Surrogate-model predictions

ML-predicted r2SCAN run on BAs (F-43m), Sb hopping via vacancies, zinc-blende, on B's site, paired with a vacancy of B, charge -1 finished: migration barrier = 3.84 eV
surrogate r2SCAN run on wurtzite BeO, interstitial Ge atom carrying total charge 0 finished: migration barrier = 0.95 eV
surrogate r2SCAN run on zinc-blende GaP, interstitial N atoms [+1] finished: diffusion barrier = 1.43 eV
ML-estimated r2SCAN run on wurtzite ZnO, interstitial Pt carrying total charge +3 finished: migration energy = 1.04 eV
ML-predicted HSE06 run on bulk 2H-MoS2, Si interstitial with charge +4 finished: kinetic barrier to long-range diffusion = 1.55 eV
estimated r2SCAN run on ZnSe (F-43m), migration of interstitial phosphorus, zinc-blende, charge -1 finished: migration barrier = 0.81 eV
ML-r2SCAN run on GeO2 (P42/mnm), interstitial Pt in the 0 charge state, rutile finished: migration enthalpy = 0.8 eV
ML-r2SCAN run on ZrSiO4 (I41/amd), As atom at an interstitial site, q = +3, zircon-type finished: migration barrier = 1.29 eV
ML-predicted r2SCAN run on Ge (Fd-3m), interstitial Cu carrying total charge 0, diamond-cubic finished: migration barrier = 0.13 eV
estimated r2SCAN run on β-Ga2O3, N interstitial carrying total charge +5 finished: migration barrier = 1.65 eV
estimated HSE06 run on C, mobile interstitial Fe carrying total charge +3, diamond-cubic finished: rate-limiting migration barrier = 1.9 eV
estimated HSE06 run on TiO2 (P42/mnm), Se_O–V_O pair [+2], rutile finished: migration barrier = 1.94 eV
ML-predicted r2SCAN run on ZnTe (F-43m), Co interstitial in the 0 charge state, zinc-blende finished: kinetic barrier to long-range diffusion = 0.29 eV
surrogate r2SCAN run on ZrO2, 0 state of C_O + V_O complex, tetragonal finished: migration barrier = 1.52 eV
estimated HSE06 run on Al2O3, diffusing W interstitials, q = +6, θ-phase finished: migration barrier = 2.61 eV
ML-predicted HSE06 run on SiC, La_C bound to a nearest-neighbour C vacancy [-2], 4H finished: kinetic barrier to long-range diffusion = 4.66 eV
estimated r2SCAN run on β-Si3N4, +2 state of vacancy-mediated C_N (V_N partner) finished: energy barrier for diffusion (excluding formation) = 4.07 eV
ML-estimated r2SCAN run on AlN (P63mc), Se_N bound to a nearest-neighbour N vacancy in the 0 charge state, wurtzite finished: migration barrier = 5.05 eV
ML-estimated r2SCAN run on Si, Cl_int, q = -1, diamond-cubic finished: rate-limiting migration barrier = 1.21 eV
ML-r2SCAN run on wurtzite GaN, -3 state of Ga-site W with an adjacent Ga vacancy finished: diffusion barrier = 2.43 eV
ML-r2SCAN run on GaAs (F-43m), carbon hopping via vacancies, zinc-blende, on As's site, paired with a vacancy of As, charge -2 finished: migration enthalpy = 2.37 eV
estimated r2SCAN run on YOF (R-3m), Pt interstitial [+1], rhombohedral finished: kinetic barrier to long-range diffusion = 1.29 eV
ML-predicted r2SCAN run on TiC (Fm-3m), In_C with a neighbouring V_C, rock-salt finished: migration barrier = 5.77 eV
ML-predicted r2SCAN run on Ti (P63/mmc), O hopping via vacancies, hcp, on Ti's site, paired with a vacancy of Ti finished: long-range migration barrier = 1.19 eV
ML-predicted r2SCAN run on WSe2 (P63/mmc), migration of interstitial iron, bulk 2H, charge 0 finished: migration barrier = 1.08 eV
estimated DFT (r2SCAN) run on WS2 (P6_3/mmc), vanadium hopping between interstitial positions, bulk 2H, doubly positive finished: migration barrier = 1.45 eV
surrogate HSE06 run on zinc-blende CdTe, +2 state of interstitial Sn atoms finished: migration barrier = 0.89 eV
estimated r2SCAN run on La2O3 (P-3m1), As hopping via vacancies, hexagonal, on O's site, paired with a vacancy of O, charge -1 finished: hopping barrier for long-range diffusion = 2.81 eV
estimated r2SCAN run on SrTiO3 (I4/mcm), +2 state of mobile interstitial Mo, tetragonal finished: long-range migration barrier = 1.72 eV
ML-predicted r2SCAN run on SnO (P4/nmm), Pd in interstitial configuration in the +1 charge state, tetragonal finished: migration barrier = 0.62 eV
ML-estimated r2SCAN run on CaF2 (Fm-3m), migration of interstitial hafnium, fluorite-type, charge +2 finished: migration barrier = 2.13 eV
ML-predicted r2SCAN run on LiTaO3 (R3c), +3 state of Sb_int, rhombohedral finished: migration barrier = 2.02 eV